Machine-learning estimates, not calculations

monoclinic HfO2 (space group P21/c), Fe on Hf's site next to interstitial vanadium (V, which isn't a vacancy) by ML-estimated HSE06 (remark: shallow levels aren't counted) => transition level above valence band (0/-1) 3.63 eV